None of the values below was calculated or measured; each is a machine-learned estimate of what the named method would yield. Some random noise has been added.

The interface segregation energy (lowest-energy interface site minus semiconductor bulk site) for an interstitial Co atom at the Si(110) face beneath a layer of Ni3Ge (remark: an idealized interface), according to surrogate DFT (r2SCAN), is -2.0 eV.
The surrogate hybrid DFT (HSE06) prediction for the binding energy (positive if bound) for neutral defects of an Al_In-H_i pair in zinc-blende InP is 0.5 eV.
What does surrogate hybrid DFT (HSE06) give for the binding energy (neutral pair from neutral constituents, isolated defects minus complex) of N at the O position complexed with Bi at the Ti position in anatase TiO2 (No. 141)? about 2.5 eV.
With exchange and correlation described by surrogate hybrid DFT (HSE06), the Eb (isolated defects minus complex) for neutral pair from neutral constituents for Li_i-Li_i in diamond cubic silicon is 0.8 eV.
For the B interstitial at the Zr5Ge3/Ge(110) interface (remark: an idealized interface), the energy of segregation (dopant at the optimal interface site minus dopant in the semiconductor) at the surrogate DFT (r2SCAN) level of theory is -3.49 eV.
With the surrogate hybrid DFT (HSE06) functional, the binding energy (positive if they attract) (between neutral defects) for Ag on Ge's site next to interstitial Al in diamond-cubic Ge (Fd-3m) works out to 2.6 eV.
The interfacial segregation energy that surrogate DFT (r2SCAN) assigns to the a-SiO2/Ge(001) heterointerface hosting a single Ru interstitial (remark: an idealized interface; a learned potential made the glass) is -0.86 eV.
Estimated complex binding energy (neutral pair from neutral constituents, isolated defects minus complex) for a nitrogen–sodium defect pair (NGe–NaSi) in zinc-blende SiGe (No. 216, modeled as an ordered alloy) (surrogate hybrid DFT (HSE06)): 3.1 eV.
In the surrogate hybrid DFT (HSE06) description of Zr<sub>Ge</sub>-Va<sub>Ge</sub> in quartz-type GeO<sub>2</sub>, the complex binding energy for neutral pair from neutral constituents (positive = bound) is 2.8 eV.
For the binding energy (positive if they attract) (between neutral defects) for a pair made of a substitutional hydrogen impurity and a substitutional yttrium impurity in diamond-cubic germanium (Fd-3m), the surrogate hybrid DFT (HSE06) value is 2.8 eV.
Estimated binding energy of the complex for neutral defects (isolated defects minus complex) for W on Hf's site next to interstitial Pd in HfZrO4 (Pc, an ordered alloy) (surrogate hybrid DFT (HSE06)): about 4.3 eV.
In surrogate hybrid DFT (HSE06), the total binding energy (energy released on assembling the neutral cluster from isolated neutral defects) associated with a dopant-vacancy complex of composition Al3SV in diamond-cubic germanium (Fd$\bar{3}$m, #227) is 3.5 eV.
For the separation energy per unit area (after relaxation, impurity kept on the side that minimizes the energy) of the Ce(111)/MoB(110) junction incorporating an amount of Al equivalent to 0.38 ML (remark: this method has passed no lab check, and failed one on pairs that react), surrogate r²SCAN+rVV10 yields 3.47 J/m2.
The surrogate hybrid DFT (HSE06) result for the binding energy (positive if they attract) (between neutral defects) of the (Cd(Hf)–Hᵢ) defect complex in monoclinic hafnia (No. 14) is 5.0 eV.
With the surrogate r²SCAN+rVV10 functional, the work of separation for the Cd(0001)/YTaO4(-111) interface with N at 2.9 atoms per nm² (remark: this method failed a lab check: a work of adhesion's change between two substrates) works out to 0.7 J/m2.
Estimated association energy (positive = bound) for neutral pair from neutral constituents for P on Si's site next to interstitial Mn in diamond cubic Si (Fd-3m) (surrogate hybrid DFT (HSE06)): about 0.6 eV.
Evaluating the E_bind (energy released on pairing) for neutral defects for the Zr–C complex (Zr_B–C_i) in hexagonal BN with surrogate hybrid DFT (HSE06) gives 3.7 eV.
